Estimated by a model fitted to DFT

Compound & Symmetry & Case & Method & Result \\
\hline
wurtzite ZnO & P6_3mc, no. 186 & Y replacing Zn adjacent to a Zn-site vacancy (Y(Zn)–V(Zn)) & ML-estimated HSE06 hybrid DFT & association energy (Y(Zn)^+1 + V(Zn)^-1 → (Y(Zn)-V(Zn))^0, isolated defects minus complex) 0.95 eV \\
monoclinic ZrO2 & P2_1/c, no. 14 & Nb replacing Zr adjacent to W replacing Zr (Nb(Zr)–W(Zr)) & ML-HSE06 hybrid DFT & association energy (neutral pair from neutral constituents, isolated defects minus complex) 0.09 eV \\